# Estimates from a network trained on simulations for possibly hypothetical materials (not first-principles results)

amorphous Zn6Se56Te38
functional: ML-r2SCAN with HSE06's shift
remark: a learned potential made the glass; this method failed a lab check
estimated optical band gap (Tauc): 0.80 eV

non-crystalline Ge0.08Sb0.09Te0.83
functional: ML-r2SCAN with HSE06's shift
remark: a learned potential made the glass; this method failed a lab check
estimated optical band gap (Tauc): 0.50 eV

non-crystalline Na0.04As0.6Te0.36
functional: ML-r2SCAN with HSE06's shift
remark: a learned potential made the glass; this method failed a lab check
estimated optical band gap (Tauc): 0.67 eV

non-crystalline B0.17Se0.83
functional: ML-r2SCAN with HSE06's shift
remark: a learned potential made the glass; this method failed a lab check
estimated optical band gap (Tauc): 1.64 eV